Estimates, from a fitted model

For each compound: ML-estimated Young modulus [gigapascals]; ML-estimated thermal conductivity [W/(cm K)]; ML-estimated atomic volume [Å³]; ML-estimated bulk modulus [GPa]; ML-estimated Debye temperature θ_D [K]
Ti0.6Ta0.4C: 517 0.381 10.65 280 714
AlSeTa: 140 0.109 18.05 80 294
TaZrCoSi3: 300 0.086 14.64 180 477
Fe2As2O7: 100 0.0382 12.18 90 416
Sc3GaN: 230 0.263 16.67 120 542
SrAl4S7: 56 0.0133 22.2 40 331
La4GeTe4: 62 0.0093 33.8 49 203
Ti2V2H3N: 230 0.251 8.69 170 640
ErSi2: 110 0.278 17.62 100 330
HoGa3C3: 260 0.087 13.12 150 516
orthorhombic KZnAsO4 (Cmcm): 52 0.0221 15.73 40 310
Al2Ta3C4N: 380 0.181 11.08 250 517
TaCr2SbO8: 290 0.065 10.74 190 571
AuSb: 52 0.270 23.3 68 151
BaP2N4: 160 0.075 13.09 120 504
orthorhombic Cr5Sb4Te (Immm): 110 0.060 20.2 72 276
ZrFeSb: 160 0.092 18.64 120 328
cubic Pt0.91Rh0.09 (Fm-3m): 180 0.51 14.92 270 240
Al2TeCu2S3: 80 0.0256 20.3 80 320
Na3Si60: 110 0.140 20.2 80 527
Ba4P2O: 56 0.0084 31.1 42 206
Ti2V3C4O: 390 0.210 9.77 250 778
TaB4 (Immm): 490 0.64 8.22 280 691
Ba0.92Ni4Sb4.15Sn7.85: 110 0.182 23.0 80 263
Cr2.8Fe0.2Si: 340 0.126 11.84 180 681
SiAg3: 100 0.481 16.30 110 251
Hf2Ti3C3O2: 340 0.206 11.36 230 568
N2NbO: 230 0.104 11.10 180 527
Er0.25Yb2.75TaO7: 210 0.0200 12.65 160 404
Mn0.45Al0.55Ni3: 220 0.345 11.48 180 455
Pt4.73Rh1.27: 200 0.53 14.76 260 261
Ti1.32V1.68AlC2: 320 0.294 11.65 180 716